# Neural-network predictions for possibly hypothetical materials

When C4H8CoO7 [P-1] is calculated with ML-r²SCAN, quasi-harmonic to first order, the mean linear thermal expansion coefficient at 300 K from r2SCAN is 15.5 ×10⁻⁶ K⁻¹. When RuSn2 [P4/mmm] is calculated with ML-r²SCAN, the mean linear CTE at 300 K is 10.6 ×10⁻⁶ K⁻¹.